Machine-learning estimates, not calculations

formula	symmetry	system	theory	migration barrier [eV]
Al2O3	R-3c	P migration by the vacancy mechanism, corundum, on O's site, paired with a vacancy of O, charge +1	estimated DFT-r2SCAN	2.8
4H-carborundum	-	Zr_i migration, 2+ charge state	estimated DFT-HSE06	2.55
aluminium nitride	-	S_i migration, 2+ charge state	estimated DFT-r2SCAN	1.54
gold	-	Te–vacancy pair moving on the Au sublattice	ML-DFT-r2SCAN	0.66
monoclinic zirconium oxide	-	Re_i migration, 1+ charge state	estimated DFT-r2SCAN	3.13
hexagonal lanthanum(III) oxide	-	Ag_i migration, 2+ charge state	surrogate DFT-HSE06	0.99
zinc(II) selenide	-	Re_i migration, 3+ charge state	ML-DFT-r2SCAN	1.23
fluorite-type cobalt disilicide	-	Cu–vacancy pair moving on the Si sublattice	estimated DFT-r2SCAN	1.67
bixbyite yttrium(III) oxide	-	As–vacancy pair moving on the O sublattice, 1+ charge state	ML-estimated DFT-HSE06	2.11
tetragonal stannous oxide	-	N_i migration, 1+ charge state	surrogate DFT-r2SCAN	1.28
SnO2	P42/mnm	C migration by the interstitial mechanism, rutile, charge 0	surrogate DFT-r2SCAN	1.51
zinc blende ZnS	-	Al_i migration, 3+ charge state	ML-predicted DFT-HSE06	1.51
anatase titania	-	Cr_i migration, 6+ charge state	estimated DFT-r2SCAN	1.92
magnesia	-	Fe–vacancy pair moving on the Mg sublattice, 1- charge state	estimated DFT-r2SCAN	2.18
orthorhombic disilicon dinitride oxide	-	Ta_i migration, neutral charge state	surrogate DFT-HSE06	0.91
wurtzite beryllia	-	interstitial vanadium diffusion, 2+ charge state	surrogate DFT-r2SCAN	1.7